Machine-learning estimates for possibly hypothetical materials

When GaPdZr₂ (R3m, #160) is calculated with ML-r2SCAN+rVV10, the E_form is -0.61 eV/atom.